Machine-learning estimates, not calculations

Compound; Theory; Remark; Work of separation [J/m²]
F-43m BeSe(111)A on P42/nmc ZrO2(101); ML-r2SCAN+rVV10; -; 1.8
film of Bi4Se3(0001) on NbAu2(10-11); ML-r2SCAN+rVV10; -; 1.2
film of vanadium(110) on BaCu2Se2(001); ML-r2SCAN+rVV10; this method failed a lab check: work of separation; 3.3
film of iron platinum (101) on aluminum tantalate (010); ML-r2SCAN+rVV10; this method failed a lab check: work of separation; 1.2
interface between gallium(010) and Si-ended pentamolybdenum trisilicide (110); ML-r2SCAN+rVV10; this method has passed no lab check, and failed one on pairs that react; 2
film of Nb5Ge3(110) on lead telluride (110); ML-r2SCAN+rVV10; this method failed a lab check: work of separation; 2
Fm-3m AgBr(100) on Pnnm FeSe2(101); ML-r2SCAN+rVV10; -; 0.8
film of barium hexafluoronickelate(IV) (10-10) on AgScO2(01-12); ML-r2SCAN+rVV10; -; 0.7
Fm-3m Xe(111) on P63/mmc Li3P(0001); ML-r2SCAN+rVV10; -; 0.2
film of zirconium dihydride (101) on ruthenium aluminide (110); ML-r2SCAN+rVV10; -; 3.4
film of NdHg(111) on scandium monoselenide (100); ML-r2SCAN+rVV10; -; 1.2
film of gold(100) on PdGa(100); ML-r2SCAN+rVV10; -; 2.4
film of indium vanadate (010) on Ba2ZnSb2(011); ML-r2SCAN+rVV10; -; 1.4
film of Pm(0001) on titanium carbide (100); ML-r2SCAN+rVV10; -; 2.6
film of niobium gallium carbide (0001) on chrome carbide (001); ML-r2SCAN+rVV10; -; 5
interface between gold(001) and zinc tungstate (010); ML-r2SCAN+rVV10; this method failed a lab check: a work of adhesion's change between two substrates; 0.6
film of cobalt disulfide (100) on YCu5(10-10); ML-r2SCAN+rVV10; -; 3.1
Pnnm CrB4(001) on C2/c CaGa4O7(100); ML-r2SCAN+rVV10; this method failed a lab check: work of separation; 2.1
Cmcm ZrSi2(001) on P4/mmm FePd(101); ML-r2SCAN+rVV10; -; 3.2
film of copper dialuminide (101) on bismuth(0001); ML-r2SCAN+rVV10; -; 0.8
film of tantalum diarsenide (20-1) on cadmium oxide (100); ML-r2SCAN+rVV10; this method failed a lab check: work of separation; 1
film of niobium(110) on Ba3P2O8(01-15); ML-r2SCAN+rVV10; this method failed a lab check: work of separation; 1.2
C2/m NbAs2(20-1) on I4/mmm Sr2TiO4(110); ML-r2SCAN+rVV10; this method failed a lab check: work of separation; 1.1
film of germanium(110) on tetragonal barium titanate (110); ML-r2SCAN+rVV10; -; 1.2